{"compound": "I4/mcm Ta2B(001) on R-3m BaGeF6(11-20)", "method": "ML-r²SCAN+rVV10", "shortest distance across [Å]": 2.16}